# Machine-learning estimates for possibly hypothetical materials (not calculations)

ML-HSE06 with spin–orbit coupling gives the InSb₀.₀₆₂₅As₀.₉₃₇₅/In₀.₈₇₅Al₀.₁₂₅As₀.₅Sb₀.₅ interface, strained to GaSb (001) (remark: this method failed a lab check) a conduction band offset (In₀.₈₇₅Al₀.₁₂₅As₀.₅Sb₀.₅ relative to InAs₀.₉₃₇₅Sb₀.₀₆₂₅) of 0.45 eV. ML-HSE06 with spin–orbit coupling predicts that the In₀.₇₅Ga₀.₂₅As₀.₈₇₅P₀.₁₂₅/Al₀.₉₃₇₅In₀.₀₆₂₅Sb interface, strained to InP (001) (remark: this method failed a lab check) has a conduction band offset (In₀.₀₆₂₅Al₀.₉₃₇₅Sb relative to In₀.₇₅Ga₀.₂₅As₀.₈₇₅P₀.₁₂₅) of 0.92 eV. ML-HSE06 with spin–orbit coupling predicts that the In₀.₄₃₇₅Ga₀.₅₆₂₅As₀.₅₆₂₅P₀.₄₃₇₅/GaSb₀.₁₈₇₅As₀.₈₁₂₅ interface, strained to GaAs (001) (remark: this method failed a lab check) has a conduction band offset (GaAs₀.₈₁₂₅Sb₀.₁₈₇₅ relative to In₀.₄₃₇₅Ga₀.₅₆₂₅As₀.₅₆₂₅P₀.₄₃₇₅) of 0.10 eV. ML-HSE06 with spin–orbit coupling gives the GaAs/Al₀.₈₁₂₅In₀.₁₈₇₅As interface, strained to InAs (001) (remark: this method failed a lab check) a conduction band offset (In₀.₁₈₇₅Al₀.₈₁₂₅As relative to GaAs) of 0.69 eV. ML-HSE06 with spin–orbit coupling predicts that Si0.375Ge0.625/Si0.8125Ge0.1875 on Si(001) (remark: this method failed a lab check) has a conduction band offset (Si₀.₈₁₂₅Ge₀.₁₈₇₅ relative to Si₀.₃₇₅Ge₀.₆₂₅) of -0.16 eV. ML-HSE06 with spin–orbit coupling predicts that the Ge₀.₉₆₈₇₅Si₀.₀₃₁₂₅/Ga₀.₅In₀.₅P interface, strained to Ge (110) (remark: this method failed a lab check) has a conduction band offset (In₀.₅Ga₀.₅P relative to Si₀.₀₃₁₂₅Ge₀.₉₆₈₇₅) of 0.23 eV. ML-HSE06 with spin–orbit coupling gives the Ga₀.₈₇₅In₀.₁₂₅As/Al₀.₀₆₂₅Ga₀.₉₃₇₅As₀.₆₂₅Sb₀.₃₇₅ interface, strained to Ge (110) (remark: this method failed a lab check) a conduction band offset (Al₀.₀₆₂₅Ga₀.₉₃₇₅As₀.₆₂₅Sb₀.₃₇₅ relative to In₀.₁₂₅Ga₀.₈₇₅As) of 0.21 eV. ML-HSE06 with spin–orbit coupling gives the InP₀.₇₅As₀.₂₅/Ga₀.₈₁₂₅In₀.₁₈₇₅As interface, strained to In₀.₂₅Ga₀.₇₅As (001) (remark: this method failed a lab check) a conduction band offset (In₀.₁₈₇₅Ga₀.₈₁₂₅As relative to InAs₀.₂₅P₀.₇₅) of -0.01 eV. ML-HSE06 with spin–orbit coupling predicts that the GaSb/AlSb₀.₇₅As₀.₂₅ interface, strained to In₀.₃₇₅Ga₀.₆₂₅As (001) (remark: this method failed a lab check) has a conduction band offset (AlAs₀.₂₅Sb₀.₇₅ relative to GaSb) of -0.14 eV. ML-HSE06 with spin–orbit coupling gives GaSb/In0.6875Al0.3125As0.1875Sb0.8125 on GaAs0.4375Sb0.5625(001) (remark: this method failed a lab check) a conduction band offset (In₀.₆₈₇₅Al₀.₃₁₂₅As₀.₁₈₇₅Sb₀.₈₁₂₅ relative to GaSb) of -0.23 eV. ML-HSE06 with spin–orbit coupling predicts that In0.1875Ga0.8125As0.75P0.25/In0.125Al0.0625Ga0.8125As on GaAs(001) (remark: this method failed a lab check) has a conduction band offset (In₀.₁₂₅Al₀.₀₆₂₅Ga₀.₈₁₂₅As relative to In₀.₁₈₇₅Ga₀.₈₁₂₅As₀.₇₅P₀.₂₅) of -0.04 eV. ML-HSE06 with spin–orbit coupling gives the AlSb₀.₆₈₇₅As₀.₃₁₂₅/In₀.₈₁₂₅Ga₀.₁₈₇₅As₀.₅P₀.₅ interface, strained to GaP (001) (remark: this method failed a lab check) a conduction band offset (In₀.₈₁₂₅Ga₀.₁₈₇₅As₀.₅P₀.₅ relative to AlAs₀.₃₁₂₅Sb₀.₆₈₇₅) of 0.06 eV. ML-HSE06 with spin–orbit coupling predicts that the In₀.₂₅Al₀.₁₈₇₅Ga₀.₅₆₂₅As/Ga₀.₂₅In₀.₇₅P interface, strained to AlAs₀.₃₇₅Sb₀.₆₂₅ (001) (remark: this method failed a lab check) has a conduction band offset (In₀.₇₅Ga₀.₂₅P relative to In₀.₂₅Al₀.₁₈₇₅Ga₀.₅₆₂₅As) of 0.12 eV. ML-HSE06 with spin–orbit coupling gives the AlP₀.₅₆₂₅As₀.₄₃₇₅/Al₀.₈₇₅Ga₀.₁₂₅As₀.₆₈₇₅Sb₀.₃₁₂₅ interface, strained to GaAs (001) (remark: this method failed a lab check) a conduction band offset (Al₀.₈₇₅Ga₀.₁₂₅As₀.₆₈₇₅Sb₀.₃₁₂₅ relative to AlAs₀.₄₃₇₅P₀.₅₆₂₅) of 0.28 eV. ML-HSE06 with spin–orbit coupling gives the AlSb₀.₆₂₅P₀.₃₇₅/In₀.₄₃₇₅Al₀.₅₆₂₅As₀.₅₆₂₅Sb₀.₄₃₇₅ interface, strained to In₀.₀₆₂₅Ga₀.₉₃₇₅Sb (001) (remark: this method failed a lab check) a conduction band offset (In₀.₄₃₇₅Al₀.₅₆₂₅As₀.₅₆₂₅Sb₀.₄₃₇₅ relative to AlP₀.₃₇₅Sb₀.₆₂₅) of 0.00 eV. ML-HSE06 with spin–orbit coupling predicts that the Al₀.₅In₀.₅As/AlSb₀.₉₃₇₅As₀.₀₆₂₅ interface, strained to GaSb (110) (remark: this method failed a lab check) has a conduction band offset (AlAs₀.₀₆₂₅Sb₀.₉₃₇₅ relative to In₀.₅Al₀.₅As) of 0.99 eV. ML-HSE06 with spin–orbit coupling gives the GaSb₀.₅₆₂₅As₀.₄₃₇₅/InSb₀.₆₈₇₅As₀.₃₁₂₅ interface, strained to InP (001) (remark: this method failed a lab check) a conduction band offset (InAs₀.₃₁₂₅Sb₀.₆₈₇₅ relative to GaAs₀.₄₃₇₅Sb₀.₅₆₂₅) of -0.26 eV. ML-HSE06 with spin–orbit coupling gives GaAs0.25P0.75/Si0.875Sn0.125 on Si0.25Ge0.75(001) (remark: this method failed a lab check) a conduction band offset (Si₀.₈₇₅Sn₀.₁₂₅ relative to GaAs₀.₂₅P₀.₇₅) of -0.40 eV. ML-HSE06 with spin–orbit coupling gives the ZnTe/MgSe₀.₇₅S₀.₂₅ interface, strained to InAs₀.₄₃₇₅P₀.₅₆₂₅ (001) (remark: this method failed a lab check) a conduction band offset (MgS₀.₂₅Se₀.₇₅ relative to ZnTe) of -0.37 eV. ML-HSE06 with spin–orbit coupling gives Si0.75Ge0.25/ZnSe on GaAs(001) (remark: this method failed a lab check) a conduction band offset (ZnSe relative to Si₀.₇₅Ge₀.₂₅) of 0.43 eV. ML-HSE06 with spin–orbit coupling predicts that the Zn₀.₅Hg₀.₅S/Ga₀.₂₅Al₀.₇₅As interface, strained to Si₀.₇₁₈₇₅Ge₀.₂₈₁₂₅ (001) (remark: this method failed a lab check) has a conduction band offset (Al₀.₇₅Ga₀.₂₅As relative to Hg₀.₅Zn₀.₅S) of 0.99 eV. ML-HSE06 with spin–orbit coupling predicts that the Ga₀.₃₇₅In₀.₆₂₅As/In₀.₃₁₂₅Al₀.₆₈₇₅As₀.₅Sb₀.₅ interface, strained to GaAs (001) (remark: this method failed a lab check) has a conduction band offset (In₀.₃₁₂₅Al₀.₆₈₇₅As₀.₅Sb₀.₅ relative to In₀.₆₂₅Ga₀.₃₇₅As) of 0.61 eV. ML-HSE06 with spin–orbit coupling predicts that the Al₀.₄₃₇₅In₀.₅₆₂₅P/Cd₀.₄₃₇₅Hg₀.₅₆₂₅S interface, strained to Zn₀.₈₁₂₅Cd₀.₁₈₇₅Se₀.₅₆₂₅Te₀.₄₃₇₅ (001) (remark: this method failed a lab check) has a conduction band offset (Hg₀.₅₆₂₅Cd₀.₄₃₇₅S relative to In₀.₅₆₂₅Al₀.₄₃₇₅P) of -1.20 eV. ML-HSE06 with spin–orbit coupling predicts that the In₀.₅₆₂₅Al₀.₄₃₇₅As₀.₁₂₅P₀.₈₇₅/AlSb interface, strained to GaAs (110) (remark: this method failed a lab check) has a conduction band offset (AlSb relative to In₀.₅₆₂₅Al₀.₄₃₇₅As₀.₁₂₅P₀.₈₇₅) of -0.28 eV.